# Output of a DFT surrogate (not calculations)

RbUV2O8 (P-3m1) by ML-r2SCAN+U → estimated band gap 2.22 eV
AuC2InV4 (P-6m2) by ML-r2SCAN meta-GGA → estimated band gap 0.00 eV
AlCuV (Amm2) by ML-r2SCAN meta-GGA → estimated band gap 0.00 eV
BiIMnSe2 (C2/m) by ML-r2SCAN+rVV10 → estimated band gap 1.46 eV
Ti6As2N (P-3m1) by ML-r2SCAN meta-GGA → estimated band gap 0.00 eV
Fe2GdSn (Fm-3m) by ML-r2SCAN meta-GGA → estimated band gap 0.00 eV
Li4Mo3S5 (P-1) by ML-TASK → estimated band gap 1.92 eV
AuRh2Sn (Fm-3m) by ML-r2SCAN meta-GGA → estimated band gap 0.00 eV
Mg3Pd2Rh3 (Immm) by ML-r2SCAN meta-GGA → estimated band gap 0.00 eV
C10Co3Pt5Sc2 (C2/m) by ML-r2SCAN meta-GGA → estimated band gap 0.00 eV
Ga7La2Pt (P-4m2) by ML-r2SCAN meta-GGA → estimated band gap 0.00 eV
CoAuF6 (P-1) by ML-r2SCAN+U+rVV10 → estimated band gap 1.75 eV